ML-DFT (r2SCAN) predicts that the (001) surface of GaAlHf4N2 (Pmmn) has a work function φ of 3.7 eV.
ML-hybrid DFT (HSE06) gives the (10-1) surface of CdCa5O6 (C2/m) (from the bulk band edges) a valence band maximum below the vacuum level of 5.1 eV.
ML-r2SCAN+rVV10 predicts that Mg2PN3(100) (Cmc21) on a PdHg(101) (P4/mmm) substrate, coincidence cell 2 (remark: this method failed a lab check) has a separation work of 1.1 J m-2.
ML-HSE06 + SOC predicts that the Al0.875Ga0.125As0.5625P0.4375/In0.3125Al0.6875As0.5P0.5 interface, strained to GaAs (001) (remark: this method failed a lab check) has a barrier height for holes going from Al0.875Ga0.125As0.5625P0.4375 to In0.3125Al0.6875As0.5P0.5 of -0.1 eV.
ML-DFT (r2SCAN) predicts that the (01-12) surface of Pd3Bi9Sn2Be2Ba (R3) has a specific surface energy of 0.4 J m-2.
ML-DFT-PBEsol gives Nb2Hf8Sr6N13 (R-3m) a room-temperature resistivity of 45 μΩ·cm.
ML-RPBE gives the (100) surface of Ti4HfN (C2/c) a RPBE adsorption energy of O of -3.4 eV.
ML-r2SCAN with HSE06 band edges predicts that the CaAu5/Ga2AsP(110) interface (remark: this method failed a lab check) has an electron injection barrier of 1.2 eV.
ML-r2SCAN+rVV10 with HSE06 band edges predicts that TiC(100)/monolayer MoS2 (remark: this method failed a lab check) has an electron injection barrier of 0.5 eV.
ML-r2SCAN+U predicts that NpPaMnO6 (C2/c) has an effective mass of electrons of 12 m_0.
ML-DFT (r2SCAN) predicts that Au5V (Cmmm) has a compression modulus of 146 GPa.
ML-r2SCAN with HSE06's shift predicts that amorphous Nb72Te28 oxide (remark: a learned potential made the glass; this method failed a lab check) has an estimated Tauc bandgap Eg of 3.8 eV.
ML-DFT (r2SCAN) gives Nb8Mn2GeP (I4/mcm) a formation energy from the elements of -0.3 eV per atom.
ML-DFT (r2SCAN) predicts that Mn7B3Se6 (P-3m1) has a modulus of elasticity in shear of 22 GPa.
ML-DFT (r2SCAN) gives the (210) surface of STO (P4mm) a valence band maximum below the vacuum level of 5.9 eV.
an ML model of a learned potential predicts that melt-quenched amorphous Ge–As–Te–S (24 at.% Ge, 13 at.% As, 8 at.% Te and 55 at.% S) has a density (d) of 3.1 g cm⁻³.
ML-HSE06 + SOC predicts that the Zn0.4375Mg0.5625Se0.4375Te0.5625/In0.3125Ga0.6875As0.25Sb0.75 interface, strained to GaSb (110) (remark: this method failed a lab check) has a barrier height for electrons going from Zn0.4375Mg0.5625Se0.4375Te0.5625 to In0.3125Ga0.6875As0.25Sb0.75 of -0.7 eV.
ML-r2SCAN+rVV10 predicts that melt-quenched amorphous TiTaLaOx (Ti:Ta:La = 47:29:24) (remark: a learned potential made the glass) has an energy of formation from the elements of -3.4 eV per atom.
ML-r2SCAN+U and HSE06 predicts that HgLaFeSnO6 (Pc) has a static relative permittivity of 26.
ML-r2SCAN with HSE06's shift gives melt-quenched amorphous SiLiPOx (Si:Li:P = 74:16:10) (remark: a learned potential made the glass; this method failed a lab check) an estimated Tauc bandgap Eg of 7.4 eV.
ML-DFT (r2SCAN) gives NiRh3H (Pm-3m) a compression modulus of 239 GPa.
ML-DFT (r2SCAN) gives the largely disordered NiPd/ZrO2 interface (remark: a learned potential made the glass) an unrelaxed W_sep of 1.5 J m-2.
ML-HSEsol predicts that TiBa3O5 (P21) has a formation energy from the elements of -3.0 eV per atom.
ML-r2SCAN+rVV10 with HSE06 band edges gives MgSe(100) (Fm-3m) contacted by Ti2AlN(0001) (P63/mmc) (remark: this method failed a lab check) an electron injection barrier of -0.4 eV.
ML-r2SCAN+rVV10 predicts that Ca3Ti2O7(110) (Cmc21) on a MoO2(101) (P42/mnm) substrate (remark: this method failed a lab check) has a separation work of 2.0 J m-2.
ML-DFT (r2SCAN) predicts that a neutral Pt vacancy in RePt (Pm-3m) (Pt-rich) has an E_form of 2.0 eV.
ML-DFT (r2SCAN) predicts that La2Ag17 (R-3m) has an estimated band gap Eg of 0.0 eV.
ML-DFT (r2SCAN) gives AlAg3Sr2Ge4 (P-4m2) a modulus of elasticity in shear of 29 GPa.
ML-r2SCAN+rVV10 predicts that Ba2GaAlTe5 (Cmc21) has a mh of 0.9 m_0.
ML-DFT (r2SCAN) predicts that Ca5Pb3O14 (P63/m) has an estimated band gap Eg of 1.5 eV.
ML-HSE06 + SOC predicts that ZnSe0.75Te0.25/Ge0.875Sn0.125 on GaAs(110) (remark: this method failed a lab check) has a barrier height for holes going from ZnSe0.75Te0.25 to Ge0.875Sn0.125 of -1.4 eV.
ML-DFT (r2SCAN) gives the (100) surface of Al3Ru2La2 (C2/m) a work function φ of 2.6 eV.